Formula; Symmetry; System; Method; Surface energy σ [J/m²]
ordered TiW1.5Mo2.5Os2; P4/mmm; (001) face; ML-PBEsol; 3.2
Ba3Hf3Ti4Al2Bi3; I4/mcm; (110) face; ML-r²SCAN; 0.7
MnAlSi; Fdd2; (100) face; ML-r²SCAN; 1.9
SrRh2As2; P4/mmm; (102) surface; ML-r²SCAN; 0.7
Co4PdGa5; P4/m; (210) face; ML-r²SCAN; 1.5
K3Fe2CoC6O18; C2; (001) face; ML-r²SCAN; 0.3
Mo3AgPtN; P2_13; (312) face; ML-r²SCAN; 2.4
InRb2; Cmcm; (130) face; ML-r2SCAN+rVV10; 0.2